Machine-learning estimates, not calculations

compound  functional  remark  result
hexagonal Zr3Al3C5(0001)/rhombohedral RbTmO2(10-14) interface  ML-estimated r2SCAN+rVV10  this method failed a lab check: work of separation  work of separation per unit area 1.5 J/m^2
interface between Hf(0001) and PdCoO2(01−12) (delafossite structure)  ML-estimated r2SCAN+rVV10  this method has passed no lab check, and failed one on pairs that react  interface separation energy 4.3 J/m^2
MAX-phase Zr2InN(10-10)/tetragonal NbP(103) interface  ML-estimated r2SCAN+rVV10  -  work of separation per unit area 2.4 J/m^2
cubic PtAl(111)/hexagonal ScAl3C3(0001) interface  ML-estimated r2SCAN+rVV10  this method failed a lab check: work of separation  work of separation per unit area 3.3 J/m^2
bcc Ta(110)/cubic LaMg2(100) interface  ML-estimated r2SCAN+rVV10  -  work of separation per unit area 2.5 J/m^2
P63/mmc PdTe(0001) on P21/m HfS3(001)  ML-estimated r2SCAN+rVV10  this method failed a lab check: work of separation  work of separation per unit area 0.6 J/m^2
orthorhombic Fe3C(110)/L12 VRh3(111) interface  ML-estimated r2SCAN+rVV10  -  work of separation per unit area 4.6 J/m^2
hexagonal BN(0001)/tetragonal Ca2ZnN2(110) interface  ML-estimated r2SCAN+rVV10  -  work of separation per unit area 0.3 J/m^2
hexagonal TaS2(0001)/cubic Rb2O(111) interface  ML-estimated r2SCAN+rVV10  this method failed a lab check: work of separation  work of separation per unit area 0.7 J/m^2
cubic MgPd(111)/antiperovskite K3OI(100) interface  ML-estimated r2SCAN+rVV10  this method failed a lab check: work of separation  work of separation per unit area 1.3 J/m^2
cubic GaSb(110)/rhombohedral NaInSe2(10-14) interface  ML-estimated r2SCAN+rVV10  -  work of separation per unit area 0.4 J/m^2
cubic InAs(100)/tetragonal Sr2ZnN2(001) interface  ML-estimated r2SCAN+rVV10  -  work of separation per unit area 0.8 J/m^2